A fitted model's guesses for materials that may not exist.

[ML-HSE] orthorhombic CrZn2CaN4 (Pmn21, #31): ion-clamped dielectric constant = 6.65
[ML-r²SCAN on a learned potential's paths] trigonal Ta2Ca4O9 (P-3c1, #165), V_Ca migration, ion charge: 2, path: the easiest: migration energy = 0.98 eV
[ML-HSE] orthorhombic C8H10I2 (Pmna, #53): estimated energy gap = 4.32 eV
[ML-r²SCAN] hexagonal Al5V2C5(0001) slab (P63/mmc, #194): E_ads(H) from r2SCAN = -0.68 eV
[ML-r²SCAN] orthorhombic CrAl2ThAs2Se9 (I212121, #24) (remark: without LO-TO splitting): top zone-centre optical mode = 369 cm^-1
[ML-r²SCAN+rVV10] cubic Y8As7N (F-43m, #216): compression modulus = 73 GPa
[ML-HSE] rhombohedral Rh2Sr7BaO11 (R3m, #160): ion-clamped dielectric constant = 4.09
[ML-HSE] monoclinic GaMgAtO6 (P21, #4): estimated energy gap = 1.94 eV
[ML-HSE] CaCuHfO4·F2O (P21/c): estimated energy gap = 2.50 eV
[ML-r²SCAN] orthorhombic Cu8Hf3YGe4 (Imm2, #44): room-temperature resistivity = 37.7 μΩ cm
[ML-r²SCAN+rVV10] amorphous Sn73Mn11Ba9Zr7 oxide (remark: a learned potential made the glass): ΔE_form = -2.04 eV per atom
[ML-r²SCAN+rVV10] rhombohedral BaRb2K2P2 (R-3m, #166): m_e* = 0.237 m_0
[ML-r²SCAN+rVV10] ML ZrNCl/Sn(101) interface: work of separation without relaxation = 0.26 J/m^2
[ML-r²SCAN+rVV10] tetragonal SrAsSe2F (P4/nmm, #129): enthalpy of formation = -1.80 eV per atom
[ML-r²SCAN+rVV10 with HSE06 band edges] P63/mmc ZrNi3(0001)/P2/c InNbO4(010) interface (remark: this method failed a lab check): n-SBH = 0.95 eV
[ML-r²SCAN] monoclinic Rb3AsTeSeS2(100) slab (P21/c, #14): surface energy = 0.16 J/m^2
[ML-r²SCAN+rVV10 with HSE06 band edges] Pmmn Cu3Sn(001)/P4/nmm BiOCl(001) interface, coincidence cell 2 (remark: this method failed a lab check): n-SBH = -0.23 eV
[ML-HSE] amorphous Sr40Si35Ta25 oxynitride with 23% N (remark: a learned potential made the glass): estimated band gap E_g including band-tail states = 3.97 eV
[ML-r²SCAN] Sr4Ge13Sb6As6 (Cm), (112) surface, from the bulk band edges: IP = 4.23 eV
[ML-r²SCAN+U] triclinic Mn3Co2O9(010) slab (P-1, #2): surface energy = 1.33 J/m^2
[ML-r²SCAN+rVV10 with HSE06 band edges] Fm-3m Al(100)/R-3m TlSbTe2(0001) interface (remark: this method failed a lab check): n-SBH = 0.06 eV
[ML-r²SCAN with HSE06 band edges] Ge(111)/TiZn2 interface (remark: this method failed a lab check): n-SBH = 0.49 eV
[an ML model of the study of adsorption in HSE06 (starting from r²SCAN's structures)] tetragonal Sn4Fe(103) slab (I4/mmm, #139): sulfur adsorption energy calculated with the HSE06 hybrid functional = -0.69 eV
[ML-r²SCAN] Sc2CoN2 (I4/mmm), (001) surface: workfunction = 2.60 eV